Properties predicted by machine learning (not calculations):

U7Cr16N15 (uranium chromium nitride) (P-31m), neutral vacant N site, in the nitrogen-rich limit | ML-r2SCAN meta-GGA | energy of formation 2.66 eV
RuIrO4 (ruthenium iridium oxide) (Cmmm), (010) slab | ML-RPBE | RPBE-calculated adsorption energy E_ads for OH 0.15 eV
MgY on GaAs(001) | ML-r2SCAN meta-GGA | interfacial energy -2.08 J/m2
Mg2Si3O8 (C2/m) | ML-r2SCAN, quasi-harmonic to first order | mean linear thermal expansion coefficient at room temperature from r2SCAN 6.4 ppm/°C
Co3Pt on amorphous HfSiO4 with 7 O/nm² between them | ML-r2SCAN meta-GGA (remark: a learned potential made the glass) | ideal work of separation with unrelaxed surfaces 1.40 J/m2
amorphous Zr0.93Nb0.07O0.338N1.131 | ML-r2SCAN+rVV10 (remark: a learned potential made the glass) | energy of formation ΔEf -2.12 eV per atom
Pb5ZrTi4O15 (Cmm2), Pt on Ti's site | ML-r2SCAN with HSE06 band edges (remark: further charges may be stable) | (+/0) level relative to the valence band maximum 0.51 eV
MgF2 (magnesium fluoride) (P42/mnm), Al on the Mg site | ML-HSE06 hybrid DFT (remark: further charges may be stable) | (+/0) level relative to the valence band maximum 8.35 eV
Bi2In4S9 (bismuth indium sulfide) (P-3c1), neutral vacant S site, in the sulfur-rich limit | ML-r2SCAN meta-GGA | energy of formation 2.04 eV
Al6InSbTeSe11 (Pc) | ML-r2SCAN+rVV10 | hole effective mass mh* 3.8 m0
Na2GeO3 (P212121) | ML-r2SCAN meta-GGA | CBM effective mass 0.44 m0
amorphous Hf0.5Lu0.39Si0.11O0.386N0.946 | ML-r2SCAN with HSE06's shift (remark: a learned potential made the glass; this method failed a lab check) | estimated optical band gap (Tauc) 3.10 eV
Ni5Y3 intermetallic (P4/mmm), (104) slab | ML-r2SCAN meta-GGA | hydrogen adsorption energy calculated with the r²SCAN functional -1.01 eV
Al0.5625Ga0.4375As/AlAs on GaAs(001) | ML-HSE06 + SOC (remark: this method failed a lab check) | valence band lineup (Al0.5625Ga0.4375As measured from AlAs) 0.26 eV
amorphous Fe48Nb22B11Ga19 | ML-r2SCAN meta-GGA (remark: a learned potential made the glass) | density (d) 7.78 g/cm3
Fm-3m KF(100) grown on P63/mmc MoSe2(0001) | ML-r2SCAN+rVV10 with HSE06 band edges | valence band lineup (KF measured from MoSe2) -2.70 eV
V(110) on Si2N2O(110) (sinoite structure) | ML-r2SCAN+rVV10 (remark: this method failed a lab check) | interface separation energy 2.94 J/m2
Nb76Co24 glass (2.041 g/cm3) | ML-r2SCAN+rVV10 (remark: a learned potential made the glass) | energy of formation ΔEf 0.22 eV per atom
amorphous Ta70Ti25Bi5 oxide | ML-r2SCAN with HSE06's shift (remark: a learned potential made the glass; this method failed a lab check) | estimated optical band gap (Tauc) 4.33 eV
amorphous HfO2 covered by crystalline MoVN2, interfacial oxygen 7 nm⁻² | ML-r2SCAN meta-GGA (remark: a learned potential made the glass) | ideal work of separation with unrelaxed surfaces 3.58 J/m2
La3ThO5N (P21/m) | ML-r2SCAN, without spin-orbit coupling, over all directions | CBM effective mass 1.11 m0
TiPO4F (C2/c), at a temperature of 300 K | ML-r2SCAN meta-GGA | isotopically pure lattice thermal conductivity 6.6 W/m-K
La2TaMnSi2C (Cm) | ML-r2SCAN meta-GGA | unscreened plasma frequency 1.53 eV
LuF3 (lutetium fluoride) (Pm-3m) | ML-r2SCAN meta-GGA | hole effective mass mh* 2.88 m0